Output of a DFT surrogate for known or invented materials (not calculations)

## CuAlB3O7 in Cmme
ML-DFT-r2SCAN results
vibrational free energy (600 K): 53 meV/atom

## Ge6TeSe5 in C2/m
ML-r2SCAN+rVV10 results
reflectance (650 nm): 69 %

## Zr-Co-Zn compound ZrCo2Zn3 in Pmma
ML-DFT-r2SCAN results
magnetisation: 0.00 T

## Zn-Cd-Ni compound Zn15Cd9Ni5 in P321
ML-DFT-r2SCAN results
unscreened plasma energy of free electrons: 4.6 eV

## Mg2ZrRh in P4mm
ML-DFT-r2SCAN results
interband ε2 (5 eV): 7.4

## MgNa6Ge2O8 in P-1, 300 K
ML-DFT-r2SCAN results
frequency below which heat is carried (50%): 57 cm-1

## La-Y-Lu-Au compound LaY16Lu3Au20 in P-3
ML-DFT-r2SCAN results
bulk over shear modulus: 3.2

## Fm-3m VH2(111) on C2/m SbS2(10-1)
ML-r2SCAN+rVV10 results
interface dipole: -0.2 eV

## Nb2OF4 in Im-3m
ML-DFT-r2SCAN results
states at Fermi level: 0.36 per eV per atom

## La-Mg-Ir-Al compound LaMgIr2Al2 in P-3m1
ML-DFT-r2SCAN results
interband ε2 (1 eV): 32

## InGa11Al4P16 (indium gallium aluminum phosphide) in I-42m, phosphorus vacancy (V_P), growth conditions most conducive to defect formation
ML-r2SCAN with HSE06 band edges results
remark: further charges may be stable
formation energy with Fermi level at valence band top (charge 0): 2.9 eV

## CuPd(110) coating on Mg-terminated KMgF3(001)
ML-r2SCAN+rVV10 results
spacing: 2.5 Å

## TiSe2O6 in P2_1/c
ML-r2SCAN+rVV10 shifted to the HSE06 gap results
onset of direct absorption at 10 per μm: 4.4 eV

## La2NHBr2 in Ibam, substitutional lead impurity at the lanthanum site (Pb_La)
ML-r2SCAN, against HSE06's band edges results
defect's deepest level, from the nearer band edge: 1.6 eV

## Ba2CoO4 (barium cobalt oxide) in I4/mmm
ML-DFT-r2SCAN results
Curie Weiss temperature: 633 K

## Zr-Ru-Rh-Sn compound ZrRuRhSn in F-43m
ML-DFT-r2SCAN results
wavelength (dip in reflectance): 550 nm